# Estimates from a network trained on simulations for possibly hypothetical materials (not calculations)

[ML-r2SCAN+rVV10 with HSE06 band edges] Sn(100) deposited on CaO(110): electron barrier height = 1.79 eV
[ML-r2SCAN] ordered KTe0.5Se0.5 (#36), neutral Se vacancy defect, Se-rich: ΔE_f = 1.15 eV
[ML-r2SCAN] amorphous Al2O3–TiO2–SiO2–Y2O3 (32.4 mol% Al2O3, 31 mol% TiO2, 28.2 mol% SiO2, 8.5 mol% Y2O3) (remark: a learned potential made the glass): estimated energy gap including band tails = 3.29 eV
[ML-r2SCAN with HSE06's shift] amorphous SiO2–SrO–Al2O3 (92.9 mol% SiO2, 5.1 mol% SrO, 2 mol% Al2O3) (remark: a learned potential made the glass; this method failed a lab check): estimated Tauc bandgap E_g = 7.30 eV
[ML-HSE06 + spin-orbit coupling] Hg0.6875Cd0.3125Se/Zn0.8125Cd0.1875Te on In0.375Ga0.625Sb(001) (remark: this method failed a lab check): conduction band offset E_c(second layer) − E_c(first layer) = 1.72 eV
[ML-r2SCAN] Na2ScIn2F (#82), Sc–F antisite pair, charge: 0: E_f (close antisite pair) = 3.20 eV
[ML-HSE06 on a learned potential's paths] ordered InSb0.5As0.5 (#115), migration of the As interstitial, path: the easiest: diffusion barrier = 0.70 eV
[ML-r2SCAN] VNiRuAl (#216): plasma energy ħω_p = 1.24 eV